# Learned estimates of DFT results (not simulated directly)

ML-r²SCAN run on Ru in the Al matrix (T = 700 K) finished: Gibbs energy of GB segregation = -0.48 eV
ML-r²SCAN+U and HSE06 run on GaV(PO₄)₂F₂ (space group P-1, #2) finished: optical dielectric constant = 3.46
ML-r²SCAN+rVV10 run on Ag2ZnSnSe2S2 (space group C2) finished: G = 15.0 GPa
ML-r²SCAN+rVV10 with HSE06 band edges run on ZnAl₂S₄(111) grown on Y₂O₃(110) finished: valence-band edge of the film above that of the substrate = 1.54 eV
ML-r²SCAN+rVV10 run on amorphous Al–As–Se–S (51 at.% Al, 15 at.% As, 17 at.% Se and 17 at.% S) (remark: a learned potential made the glass) finished: formation energy E_f = -0.70 eV/atom
ML-r²SCAN+rVV10 with HSE06 band edges run on SnO(001) grown on Ca₄P₂O(001) finished: valence-band edge of the film above that of the substrate = 0.27 eV
ML-r²SCAN+rVV10 run on Tl₂SnGeBr₆ (space group Cm, #8) finished: formation energy per atom = -0.78 eV/atom
ML-r²SCAN run on amorphous Ga–As–Se (48 at.% Ga, 5 at.% As and 47 at.% Se) (remark: a learned potential made the glass) finished: total dielectric constant (electronic + ionic) = 12.7
ML-r²SCAN with HSE06 band edges run on CaAl2O(BO3)2 (space group R-3c), Si on B's site, in the growth that favours it most (remark: further charges may be stable) finished: ΔH_f (E_F = E_VBM + E_g/2) = 2.08 eV
ML-r²SCAN+rVV10 run on β-NaFeO2-structured LiGaO₂(010) covered by Ni(001) (remark: this method failed a lab check) finished: reversible work per unit area to separate the interface into two free surfaces = 1.83 J m⁻²
ML-r²SCAN+rVV10 with HSE06 band edges run on Sn(100) on LiF(001) (rock salt structure) finished: n-type Schottky barrier height = 6.21 eV
ML-r²SCAN+U run on Y2SbW7NO28 (space group P1) finished: effective mass of a hole (m*_h) = 13.8 m_0
ML-HSE06 run on LiCuSnGeO₄ (space group P-1, #2) finished: ε_s = 11.4
ML-r²SCAN+U run on Ca2TiPbO6 (space group P21/c) finished: G = 80 GPa
ML-r²SCAN+rVV10 run on Ga₄Si₄Sb₃N(11-20) (space group R-3m, #166) finished: work function = 4.70 eV
ML-r²SCAN with HSE06 band edges run on Si(111) contacted by CuS₂, with segregated Se (remark: this method failed a lab check) finished: n-type Schottky barrier height = 0.19 eV